# Machine-learning estimates for known or invented materials

With ML-r2SCAN, we obtain for Sc$_{3}$CrPt$_{2}$O$_{8}$ (P$\bar{1}$, No. 2) a modulus of rigidity of 65 GPa.

Calculations on Ta$_{3}$MoS$_{6}$ (P6$_{3}$/mcm, No. 193) with ML-r2SCAN+rVV10 yield a modulus of rigidity of 84 GPa.

With ML-r2SCAN+U, we obtain for La$_{2}$ZnSnO$_{6}$ (P2$_{1}$/c, No. 14) a modulus of rigidity of 62 GPa.

With ML-r2SCAN, we obtain for Sm$_{4}$IrGa$_{12}$ (Im$\bar{3}$m, No. 229) a modulus of rigidity of 59 GPa.

With ML-r2SCAN, we obtain for Na$_{2}$ZrO$_{3}$ (Cmc2$_{1}$, No. 36) a modulus of rigidity of 26 GPa.

With ML-r2SCAN, we obtain for Ba$_{2}$TiSbRh$_{3}$O$_{10}$ (R$\bar{3}$m, No. 166) a modulus of rigidity of 45 GPa.

With ML-r2SCAN, we obtain for Zn$_{2}$Ge$_{3}$O$_{8}$ (Cmc2$_{1}$, No. 36) a modulus of rigidity of 81 GPa.

Calculations on Ta$_{3}$Mg$_{3}$NiGe$_{2}$ (P$\bar{6}$2m, No. 189) with ML-r2SCAN yield a modulus of rigidity of 70 GPa.

With ML-r2SCAN, we obtain for La$_{3}$AlPo$_{6}$ (Cmc2$_{1}$, No. 36) a modulus of rigidity of 15 GPa.

With ML-r2SCAN, we obtain for BaTiV$_{2}$O$_{8}$ (C2/m, No. 12) a modulus of rigidity of 33 GPa.

With ML-r2SCAN, we obtain for Ca$_{6}$GaSn (Amm2, No. 38) a modulus of rigidity of 16 GPa.

With ML-r2SCAN+rVV10, we obtain for SrAl$_{2}$Te$_{2}$Se$_{2}$ (Cccm, No. 66) a modulus of rigidity of 18 GPa.

Calculations on Y2Co9Al8 (R-3m) with ML-r2SCAN yield a modulus of rigidity of 84 GPa.

Calculations on Ca$_{14}$Be$_{3}$Zn$_{7}$N$_{2}$O$_{7}$ (Pm, No. 6) with ML-r2SCAN yield a modulus of rigidity of 37 GPa.

With ML-r2SCAN, we obtain for Ti$_{3}$FeC$_{4}$ (Cmmm, No. 65) a modulus of rigidity of 187 GPa.

Calculations on Ba$_{2}$Zn(PO$_{4}$)$_{2}$ (C2/m, No. 12) with ML-r2SCAN yield a modulus of rigidity of 24 GPa.